# A fitted model's guesses for known or invented materials

Crystal  Method  Remark  Work of separation (WoS) [J m-2]
Nb(110) covered by ZnGeO3(0001)  ML-r2SCAN+rVV10  this method failed a lab check  2.13
InSb(110) covered by CrCl3(0001)  ML-r2SCAN+rVV10  this method failed a lab check  0.18
Cmcm VB(010) on P63/mcm Sc5Ge3(10-10)  ML-r2SCAN+rVV10  this method failed a lab check  3.81
NaN3(01-12) covered by Pd(110)  ML-r2SCAN+rVV10  this method failed a lab check  0.77
ilmenite-type CaSnO3(10-14) covered by ScAl3N4(010) [wurtzite (11-20)], coincidence cell 2  ML-r2SCAN+rVV10  this method failed a lab check  2.09
TaC(100) covered by InSe(0001) (P63/mmc)  ML-r2SCAN+rVV10  this method failed a lab check  0.52
Cd3GeO(100) (Pm-3m) covered by Co2FeSi(110)  ML-r2SCAN+rVV10  this method failed a lab check  2.17
RuS2(100) covered by CaGeN2(100)  ML-r2SCAN+rVV10  this method failed a lab check  1.85